Machine-learning estimates, not calculations

zinc-blende GaAs, Ca on Ga's site next to Nb on Ga's site by ML-predicted HSE06 => binding energy for Ca_Ga(-1) + Nb_Ga(+2) → Ca_Ga–Nb_Ga(+1) 0.63 eV